Estimates for ideal, clean interfaces

Compound & Functional & Remark & Result \\
\hline
trigonal ZrS₂(0001) deposited on monoclinic AlNbO₄(001) & estimated r²SCAN+rVV10 & - & work of separation (WoS) 0.3 J/m2 \\
Fm-3m Al(110) on Fm-3m ScSb(100) & estimated r²SCAN+rVV10 & - & work of separation (WoS) 1 J/m2 \\
Pm-3m TiTc(110) on P-6m2 NbN(10-12) & estimated r²SCAN+rVV10 & - & work of separation (WoS) 4.4 J/m2 \\
L12 NbRh₃(100) deposited on cubic HoTl(100) & estimated r²SCAN+rVV10 & - & work of separation (WoS) 4.5 J/m2 \\
VSi₂(0001) covered by Re(0001) & estimated r²SCAN+rVV10 & this method has passed no lab check, and failed one on pairs that react & interfacial cleavage energy 4.9 J/m2 \\
orthorhombic LaFeO₃(100) deposited on cubic antiperovskite K₃OI(100) & estimated r²SCAN+rVV10 & - & work of separation (WoS) 1.4 J/m2 \\
ZrC(001) covered by Pt(001) & estimated r²SCAN+rVV10 & this method has passed no lab check, and failed one on pairs that react & interfacial cleavage energy 3.9 J/m2 \\
P63mc Ru7B3(10-10) on Cmce Ga(001) & estimated r²SCAN+rVV10 & - & work of separation (WoS) 3.6 J/m2 \\
orthorhombic Cu₂GeTe₃(101) deposited on trigonal Ho₂O₂Se(0001) & estimated r²SCAN+rVV10 & this method failed a lab check: work of separation & work of separation (WoS) 0.6 J/m2 \\
Pm-3m ZrIr3(100) on Fd-3m Si(110) & estimated r²SCAN+rVV10 & this method failed a lab check: work of separation & work of separation (WoS) 5.9 J/m2 \\
cubic ZnAl₂O₄(100) deposited on cubic NaCl(100) & estimated r²SCAN+rVV10 & - & work of separation (WoS) 0.8 J/m2 \\
Pm-3m ZrRu(110) on Fm-3m Mg2Si(110) & estimated r²SCAN+rVV10 & this method failed a lab check: work of separation & work of separation (WoS) 3 J/m2 \\
trigonal Mg₃Nb₆O₁₁(112̄0) deposited on cubic PbSe(110) & estimated r²SCAN+rVV10 & - & work of separation (WoS) 1.3 J/m2 \\
pyrochlore Bi₂Ir₂O₇(100) deposited on cubic VN(100) & estimated r²SCAN+rVV10 & - & work of separation (WoS) 1.5 J/m2 \\
MoO₂(100) covered by Co(0001) & estimated r²SCAN+rVV10 & this method has passed no lab check, and failed one on pairs that react & interfacial cleavage energy 2.1 J/m2 \\
orthorhombic Pd₃B(001) deposited on rhombohedral Ti₂O₃(011̄2) & estimated r²SCAN+rVV10 & - & work of separation (WoS) 1.9 J/m2 \\